Estimates from a network trained on simulations for known or invented materials (not calculations).

When the (11-20) hexagonal V5Ge3B surface (P63/mcm, No. 193) is calculated with ML-r²SCAN, the work function is 4.64 eV. When amorphous Si65Zr18Cu17 oxide is calculated with ML-r²SCAN (remark: a learned potential made the glass), the static dielectric constant is 6.54. When the Cu(111)/HfC(110) interface is calculated with ML-r2SCAN+rVV10 (remark: this method failed a lab check), the work of separation is 3.67 J/m². We ran ML-r2SCAN+rVV10 on the Cd(0001)/C-terminated Ti3AlC(001) interface (remark: this method failed a lab check) and found that its work of separation is 1.62 J/m². We ran ML-r²SCAN on a neutral platinum vacancy in triclinic Ba3NiMoAs4Pt10 (P-1, No. 2) (in the platinum-rich limit) and found that its formation energy is 0.67 eV. When melt-quenched amorphous SiLaTiON (20.4 at.% Si, 16.3 at.% La, 1.1 at.% Ti, 51.6 at.% O and 10.6 at.% N) is calculated with an ML model of a learned potential, the density is 4.46 g/cm³. When the Ca_Nb–Nb_Ca double antisite in orthorhombic Nb2CaTe4 (Pbcm, No. 57) (charge: 0) is calculated with ML-r²SCAN, the energy to exchange two nearby atoms is 3.28 eV. When orthorhombic RhEr2Si3 (C2221, No. 20) is calculated with ML-r2SCAN+rVV10, the bulk modulus is 121 GPa. We ran ML-HSE06 on cobalt replacing gallium in orthorhombic Ga2MgO4 (Imma, No. 74) (remark: further charges may be stable) and found that its transition level above valence band (0/-1) is 2.54 eV. When rhombohedral ScAuO2 (R-3m, No. 166) is calculated with ML-r²SCAN, the estimated band gap is 2.19 eV. We ran ML-r²SCAN on tetragonal NaAcC2N4 (I422, No. 97) and found that its estimated band gap is 3.76 eV. When AgNbO3/SrTiO3, (001) orientation, at the in-plane lattice constant of LaAl0.75Y0.25O3 is calculated with an ML model of a dielectric-dependent hybrid with spin–orbit coupling (remark: this method failed a lab check), the hole barrier from the first layer into the second is 0.78 eV.